Estimates for ideal, clean interfaces

orthorhombic lanthanum indate (100) on a tetragonal silver indium sulfide (110) substrate
functional: ML-predicted r2SCAN+rVV10
work of separation: 1.1 J/m²

orthorhombic Pd₃S(001) on a rutile-type ruthenium dioxide (110) substrate
functional: ML-predicted r2SCAN+rVV10
work of separation: 1.49 J/m²